Q: What does ML-r2SCAN meta-GGA give for rhombohedral NaLiPd2F6 in R3, no. 146?
A: The effective mass (holes) is 12.0 m0.

Task: estimate the ML-r2SCAN meta-GGA result for orthorhombic NbO2F in Amm2, no. 38.
Answer: effective mass (holes) 1.71 m0

Task: estimate the ML-r2SCAN meta-GGA result for monoclinic LuAs3O9 in P21/m, no. 11.
Answer: effective mass (holes) 6.7 m0

Q: What does ML-r2SCAN+rVV10 give for tetragonal NH4ReO4 in I41/a, no. 88?
A: The effective mass (holes) is 11.1 m0.

Task: estimate the ML-r2SCAN+rVV10 result for trigonal Ni2SnBr6 in P-31c, no. 163.
Answer: effective mass (holes) 1.51 m0

Q: What does ML-r2SCAN+U give for orthorhombic BaPtO2 in Cmcm, no. 63?
A: The effective mass (holes) is 1.04 m0.

Q: What does ML-r2SCAN meta-GGA give for NaHoGeO4 in Pnma?
A: The effective mass (holes) is 3.6 m0.

Q: What does ML-r2SCAN+U give for orthorhombic Y3CoO6 in Cmc21, no. 36?
A: The effective mass (holes) is 7.6 m0.